| crystal | space group | theory | result |
|---|---|---|---|
| Sc2AuAs | Cmcm | ML-r2SCAN meta-GGA | N(EF) 0.424 per eV per atom |
| Ge6PdIn2 | P-62m | ML-r2SCAN meta-GGA | C11 105 GPa |
| YPt2Zn3 | P6/mmm | ML-r2SCAN meta-GGA | width of the photon-energy range with hyperbolic dispersion 0.000 eV |
| Ba3CdPu2S9 | P-3m1 | ML-r2SCAN shifted to the HSE06 gap | absorption threshold for vertical transitions at α = 10 μm⁻¹ 1.55 eV |
| tetragonal Ga4Pd3TiLa2 | P-4m2, no. 115 | ML-r2SCAN meta-GGA | width of the photon-energy range with hyperbolic dispersion 0.000 eV |
| monoclinic Pt2La3Si4 | C2/m, no. 12 | ML-r2SCAN meta-GGA | solar absorptance αs (opaque) 49.6 % |
| triclinic Rh4Na3RbCs8Br24 | P-1, no. 2 | ML-r2SCAN meta-GGA | Poisson ratio 0.280 |
| cubic CrMo16W15 | F-43m, no. 216 | ML-r2SCAN meta-GGA | absorptive part of the interband relative permittivity at 0.75 eV 40.5 |